Estimated by a model fitted to DFT

Crystal; Space group; System; Theory; Remark; Result
diamond; -; 1NN complex of substitutional Te on the C site with the V_C defect; surrogate HSE06; shallow levels aren't counted; energy of the -1/-2 transition above the valence band top 4.71 eV
4H-SiC; P63mc; substitutional Sn on the C site as a nearest neighbour of Ag on the Si sublattice; ML-HSE06; shallow levels aren't counted; transition level above valence band (-1/-2) 2.32 eV
diamond cubic Si; Fd-3m; V_Si-Co_i complex; estimated HSE06; shallow levels aren't counted; 0/-1 thermodynamic level (from VBM) 0.68 eV
zinc-blende InP; -; Na_i-P_i complex; surrogate HSE06; shallow levels aren't counted; transition level above valence band (+1/0) 0.73 eV
rhombohedral LaAlO3; -; single Sb atom replacing Al next to Si substituting for La; estimated HSE06; shallow levels aren't counted; location of ε(+1/-1) above the valence band edge 4.54 eV
corundum (Al2O3); -; Sc-on-Al substitution neighboring interstitial vanadium; ML-HSE06; shallow levels aren't counted; (+/0) charge transition level above the VBM 5.95 eV
quartz-type GeO2; -; nearest-neighbour pair of the Cl interstitial and one Mg atom in place of a host Ge atom; estimated HSE06; shallow levels aren't counted; +2/+1 thermodynamic level (from VBM) 0.3 eV
w-AlN; -; Nb substituting for Al paired with an Y_Al substitution; estimated HSE06; shallow levels aren't counted; (0/-1) level measured from the valence band maximum 5.12 eV
h-BN; P63/mmc; Nb on B's site next to a vacancy of B; ML-predicted HSE06; shallow levels aren't counted; transition level above valence band (0/-1) 2.83 eV
α-quartz SiO2; -; N substituting for O immediately neighbouring the Zn-on-Si substitution; ML-predicted HSE06; shallow levels aren't counted; +2/+1 ionization level above the VBM 1.12 eV
zinc-blende ZnS; -; nearest-neighbour pair of P substituting for S and Br at a site normally held by S; estimated HSE06; shallow levels aren't counted; (+2/+1) level measured from the valence band maximum 0.23 eV
hexagonal GaN; -; substitutional Nb on the Ga sublattice next to a N_i interstitial; ML-HSE06; shallow levels aren't counted; position of the 0/-1 level above the VBM 3.12 eV